# Values estimated by a neural network for materials that may not exist (not calculations)

formula & space group & method & remark & result \\
\hline
trigonal NiTe2(0001) grown on cubic ScPt(110) & - & ML-r2SCAN+rVV10 & - & contact potential 1.0 eV \\
CdCs2SbH & P2_1/m, monoclinic & ML-r2SCAN+rVV10 & - & formation energy with spin-orbit coupling -0.4 eV/atom \\
CoSn2/Si(111) Schottky contact, with Au segregated at the interface & - & ML-r2SCAN with HSE06 band edges & this method failed a lab check & hole barrier 0.5 eV \\
Zn2Pd2YCa & P-3m1, trigonal & ML-r²SCAN & - & elastic constant (C44) 18 GPa \\